Estimates, from a fitted model

# ML-estimated band gap E_g [eV]; ML-estimated bulk modulus [GPa]; ML-estimated Debye temperature θ_D [kelvin]; ML-estimated melting temperature T_m [K]
Si0.3Pb0.7O2 | 2.0 160 375 1322
Tm2SrTe4 | 1.5 43 184 1702
ZnCa2P2 | 1.8 59 401 1596
CuHoCeSe3 | 1.4 58 233 1571
monoclinic Sr5.92Ba0.08TeSe5 [No. 12] | 3.6 44 245 2096
Ge0.9P0.1 | 0.8 67 330 841
NbCrS4 | 0.75 49 313 1417
Gd7O5F11 | 7.2 110 371 2060